Task: estimate the ML model of a dielectric-dependent hybrid + SOC result for the Sr0.5Ba0.5HfO3/SrSn0.75Hf0.25O3 interface, strained to KNbO3 (001) (remark: this method failed a lab check).
Answer: valence band discontinuity ΔEv (positive if higher in Ba0.5Sr0.5HfO3) 0.27 eV

Q: What does an ML model of a dielectric-dependent hybrid + SOC give for the PbTiO3/Pb0.5Ba0.5TiO3 interface, strained to GdScO3 (001) (remark: this method failed a lab check)?
A: The valence band discontinuity ΔEv (positive if higher in PbTiO3) is 0.25 eV.

Task: estimate the ML model of a dielectric-dependent hybrid + SOC result for the Sr0.5Pb0.5Ti0.75Ge0.25O3/PbSn0.75Zr0.25O3 interface, strained to KSbO3 (001) (remark: this method failed a lab check).
Answer: valence band discontinuity ΔEv (positive if higher in Sr0.5Pb0.5Ti0.75Ge0.25O3) 0.30 eV

Task: estimate the ML model of a dielectric-dependent hybrid + SOC result for the CaHfO3/Bi0.5La0.5GaO3 interface, strained to SrTiO3 (001) (remark: this method failed a lab check).
Answer: valence band discontinuity ΔEv (positive if higher in CaHfO3) -1.01 eV

Q: What does an ML model of a dielectric-dependent hybrid + SOC give for the Ca0.5Ba0.5ZrO3/SrSn0.5Zr0.5O3 interface, strained to SrHf0.75Ti0.25O3 (001) (remark: this method failed a lab check)?
A: The valence band discontinuity ΔEv (positive if higher in Ba0.5Ca0.5ZrO3) is 0.22 eV.

Task: estimate the ML model of a dielectric-dependent hybrid + SOC result for the KSb0.5Ta0.5O3/NaSb0.25Nb0.75O3 interface, strained to SrTiO3 (001) (remark: this method failed a lab check).
Answer: valence band discontinuity ΔEv (positive if higher in KTa0.5Sb0.5O3) -0.34 eV

Q: What does an ML model of a dielectric-dependent hybrid + SOC give for the KNb0.5Ta0.5O3/KNbO3 interface, strained to GdScO3 (001) (remark: this method failed a lab check)?
A: The valence band discontinuity ΔEv (positive if higher in KTa0.5Nb0.5O3) is -0.09 eV.

Q: What does an ML model of a dielectric-dependent hybrid + SOC give for the LaLu0.5Ga0.5O3/YLu0.5Sc0.5O3 interface, strained to Ba0.5Pb0.5TiO3 (001) (remark: this method failed a lab check)?
A: The valence band discontinuity ΔEv (positive if higher in LaGa0.5Lu0.5O3) is -0.06 eV.

Task: estimate the ML model of a dielectric-dependent hybrid + SOC result for PbZr0.75Ti0.25O3/BaZrO3 on SrZr0.75Ti0.25O3(001) (remark: this method failed a lab check).
Answer: valence band discontinuity ΔEv (positive if higher in PbZr0.75Ti0.25O3) 1.18 eV

Q: What does an ML model of a dielectric-dependent hybrid + SOC give for NaTaO3/SrTiO3 on PbHfO3(001) (remark: this method failed a lab check)?
A: The valence band discontinuity ΔEv (positive if higher in NaTaO3) is -0.29 eV.

Q: What does an ML model of a dielectric-dependent hybrid + SOC give for KNbO3/LaAl0.75In0.25O3 on SrTiO3(001) (remark: this method failed a lab check)?
A: The valence band discontinuity ΔEv (positive if higher in KNbO3) is 0.05 eV.

Task: estimate the ML model of a dielectric-dependent hybrid + SOC result for the LaGaO3/LaSc0.25Al0.75O3 interface, strained to K0.5Na0.5Ta0.75Nb0.25O3 (001) (remark: this method failed a lab check).
Answer: valence band discontinuity ΔEv (positive if higher in LaGaO3) -0.05 eV